ML-r2SCAN meta-GGA predicts that Mo₉Pa₂Sr [R3̄m, No. 166] has a volume-specific absorption cross-section σ_abs/V of a small sphere in H₂O (700–1350 nm) of 3.18 μm²/μm³.
ML-r2SCAN meta-GGA predicts that Zr5In2Ga10Ag3 [R-3m] has a volume-specific absorption cross-section σ_abs/V of a small sphere in H₂O (700–1350 nm) of 3.97 μm²/μm³.
ML-r2SCAN meta-GGA predicts that In₂NbV₃ [Cmmm, No. 65] has a volume-specific absorption cross-section σ_abs/V of a small sphere in H₂O (700–1350 nm) of 3.43 μm²/μm³.
ML-r2SCAN meta-GGA gives PdMgSrGe₂ [I4̄m2, No. 119] a volume-specific absorption cross-section σ_abs/V of a small sphere in H₂O (700–1350 nm) of 10.9 μm²/μm³.
ML-r2SCAN meta-GGA gives Ba2Ag2In [P-3] a volume-specific absorption cross-section σ_abs/V of a small sphere in H₂O (700–1350 nm) of 6.42 μm²/μm³.
ML-r2SCAN meta-GGA gives Ba3AuGa2 [Cmmm] a volume-specific absorption cross-section σ_abs/V of a small sphere in H₂O (700–1350 nm) of 6.26 μm²/μm³.
ML-r2SCAN meta-GGA gives RhNi₂Ta [Cmcm, No. 63] a volume-specific absorption cross-section σ_abs/V of a small sphere in H₂O (700–1350 nm) of 2.57 μm²/μm³.
ML-r2SCAN meta-GGA predicts that Ba5Mg4Mo [P4/mmm] has a volume-specific absorption cross-section σ_abs/V of a small sphere in H₂O (700–1350 nm) of 9.5 μm²/μm³.